Machine-learning estimates, not calculations

We ran ML-r²SCAN+rVV10 on tetragonal FeGa$_{3}$(101) with a cubic MgO(100) overlayer and found that its work of separation is 0.64 J/m².
We ran ML-r²SCAN+rVV10 on trigonal ZrS$_{2}$(0001) with an orthorhombic Ca$_{2}$Si(001) overlayer and found that its work of separation is 1.07 J/m².
We ran ML-r²SCAN+rVV10 on cubic Na(111) with a hexagonal Co(10-10) overlayer and found that its work of separation is 1.61 J/m².
We ran ML-r²SCAN+rVV10 on cubic ZrB$_{12}$(111) with a hexagonal Ta$_{2}$GaC(0001) overlayer and found that its work of separation is 7.92 J/m².
We ran ML-r²SCAN+rVV10 on R-3c Ga2O3(0001) on P-3m1 MgI2(0001) and found that its work of separation is 0.32 J/m².
When trigonal SiTe$_{2}$(0001) with a cubic Pd(111) overlayer is calculated with ML-r²SCAN+rVV10, the work of separation is 2.23 J/m².
We ran ML-r²SCAN+rVV10 on cubic PrMg(110) with a cubic YNi$_{2}$(110) overlayer and found that its work of separation is 2.81 J/m².
We ran ML-r²SCAN+rVV10 on Fm-3m TaN(100) on C2/m Ni3Sn4(20-1) and found that its work of separation is 1.91 J/m².
We ran ML-r²SCAN+rVV10 on orthorhombic ZrGeTe$_{4}$(010) with an orthorhombic Sr$_{2}$Nb$_{2}$O$_{7}$(010) overlayer and found that its work of separation is 0.23 J/m².
We ran ML-r²SCAN+rVV10 on cubic Mo(100) with a hexagonal YB$_{2}$(10-10) overlayer and found that its work of separation is 7.11 J/m².
When cubic AlAs(111)A with a cubic Nb(111) overlayer is calculated with ML-r²SCAN+rVV10 (remark: this method failed a lab check: work of separation), the work of separation is 3.23 J/m².
When orthorhombic CaSnO$_{3}$(100) with a tetragonal Ta$_{2}$B(101) overlayer is calculated with ML-r²SCAN+rVV10 (remark: this method failed a lab check: work of separation), the work of separation is 3.91 J/m².
When cubic NaF(100) with a cubic ZrRu(100) overlayer is calculated with ML-r²SCAN+rVV10 (remark: this method failed a lab check: work of separation), the work of separation is 1.29 J/m².
When cubic Rh$_{2}$P(110) with a tetragonal Sn(100) overlayer is calculated with ML-r²SCAN+rVV10, the work of separation is 2.15 J/m².
We ran ML-r²SCAN+rVV10 on I4/mmm Mn3Ga(001) on Pbam Y4C5(100) and found that its work of separation is 1.87 J/m².
When hexagonal AuSn(10-11) with a tetragonal YSi$_{2}$(103) overlayer is calculated with ML-r²SCAN+rVV10, the work of separation is 1.54 J/m².
We ran ML-r²SCAN+rVV10 on trigonal Co$_{2}$AlSi$_{2}$(0001) with a tetragonal In(101) overlayer and found that its work of separation is 1.54 J/m².
We ran ML-r²SCAN+rVV10 on monoclinic Ta$_{6}$S(100) with an orthorhombic NbB(010) overlayer and found that its work of separation is 4.1 J/m².
We ran ML-r²SCAN+rVV10 on cubic ZnGa$_{2}$O$_{4}$(100) with a cubic CuBr(110) overlayer and found that its work of separation is 1.08 J/m².
When rhombohedral Mo$_{3}$Te$_{4}$(10-11) with a cubic Al(111) overlayer is calculated with ML-r²SCAN+rVV10, the work of separation is 0.95 J/m².
We ran ML-r²SCAN+rVV10 on rhombohedral TlBiS$_{2}$(0001) with a cubic Pb(100) overlayer (remark: this method failed a lab check: work of separation) and found that its work of separation is 0.38 J/m².
When hexagonal Ru(10-10) with a hexagonal Tc(10-11) overlayer is calculated with ML-r²SCAN+rVV10, the work of separation is 5.84 J/m².
When trigonal MgBr$_{2}$(0001) with a cubic Li$_{3}$Sb(111) overlayer is calculated with ML-r²SCAN+rVV10, the work of separation is 0.26 J/m².
When tetragonal K$_{2}$HgO$_{2}$(001) with a monoclinic In$_{2}$Ge$_{2}$O$_{7}$(110) overlayer is calculated with ML-r²SCAN+rVV10, the work of separation is 0.44 J/m².
When cubic HfO$_{2}$(110) with a trigonal GeO$_{2}$(10-11) overlayer is calculated with ML-r²SCAN+rVV10, the work of separation is 2.17 J/m².
We ran ML-r²SCAN+rVV10 on tetragonal WSi$_{2}$(101) with a cubic Rh(110) overlayer and found that its work of separation is 5.15 J/m².
When Pm-3m TmAu(111) on Fm-3m NbN(100) is calculated with ML-r²SCAN+rVV10, the work of separation is 2.02 J/m².
When Cmcm Hf3AlN(010) on P63/mmc MoSe2(0001) is calculated with ML-r²SCAN+rVV10 (remark: this method failed a lab check: work of separation), the work of separation is 1.73 J/m².
We ran ML-r²SCAN+rVV10 on orthorhombic SrSnO$_{3}$(001) with a hexagonal ZnO(11-20) overlayer and found that its work of separation is 1.42 J/m².
We ran ML-r²SCAN+rVV10 on orthorhombic AgCuS(010) with a trigonal Co$_{2}$AlSi$_{2}$(01-11) overlayer (remark: this method failed a lab check: work of separation) and found that its work of separation is 1.79 J/m².
When cubic BeTe(111)B with a cubic Pt(100) overlayer is calculated with ML-r²SCAN+rVV10 (remark: this method failed a lab check: work of separation), the work of separation is 2.4 J/m².
We ran ML-r²SCAN+rVV10 on cubic HgF$_{2}$(111) with a monoclinic MgGeO$_{3}$(11-1) overlayer and found that its work of separation is 1.29 J/m².